Surrogate-model predictions

At the estimated r2SCAN+rVV10 level, cubic YbHg(111)/cubic PtSn2(111) shows an interfacial work of separation of 1.75 J/m2. At the estimated r2SCAN+rVV10 level, hexagonal scandium monotelluride (10-11)/orthorhombic zirconium digermanide (010) shows an interfacial work of separation of 1.99 J/m2. At the estimated r2SCAN+rVV10 level, cubic lanthanum nitride (100)/cubic scandium nitride (100) shows an interfacial work of separation of 0.76 J/m2. According to estimated r2SCAN+rVV10, cubic tetrairon nitride (110)/orthorhombic yttrium fluoride (010) (remark: this method failed a lab check: work of separation) has an interfacial work of separation of 0.58 J/m2. According to estimated r2SCAN+rVV10, orthorhombic chromium monoboride (010)/tetragonal tin(110) has an interfacial work of separation of 3.13 J/m2. According to estimated r2SCAN+rVV10, cerium(111) on niobium pentoxide (110) (remark: this method failed a lab check: a work of adhesion's change between two substrates) has an interfacial work of separation of 2.66 J/m2. At the estimated r2SCAN+rVV10 level, R-3m Ba3As2O8(0001) on Fm-3m NaBr(100) shows an interfacial work of separation of 0.31 J/m2. According to estimated r2SCAN+rVV10, orthorhombic zirconium monosilicide (001)/bcc molybdenum(111) has an interfacial work of separation of 3.45 J/m2.